Neural-network predictions for possibly hypothetical materials (not first-principles results)

According to ML-DFT (r2SCAN), the (110) surface plane of Pt2Si [Fm-3m] has a WF of 5.16 eV.
At the ML-r2SCAN with HSE06 band edges level, a Sc5Si3 contact on Si(110), with Er segregation (remark: this method failed a lab check; 4f levels left out) shows an n-type Schottky barrier of 0.19 eV.